Estimated by a model fitted to DFT

{"compound": "monoclinic Ga2O3", "system": "complex of Zr substituting for Ga and interstitial Na", "method": "ML-predicted HSE06", "neutral binding energy [eV]": -0.34}
{"compound": "4H-SiC", "system": "1NN complex of the K-on-C substitution with the Be_Si substitutional defect", "method": "ML-predicted HSE06", "binding energy for Be_Si(-2) + K_C(0) → Be_Si–K_C(-2) [eV]": 1.99}
{"compound": "quartz-type GeO2", "system": "first-neighbour pair formed by substitutional Ta on the Ge site and one F atom in place of a host O atom", "method": "ML-predicted HSE06", "binding energy of the neutral pair [eV]": 2.81}
{"compound": "α-quartz SiO2", "system": "substitutional S on the O site and the F_i defect on neighbouring sites", "method": "ML-predicted HSE06", "association energy for S_O(+1) + F_i(+1) → S_O–F_i(+2) [eV]": 2.76}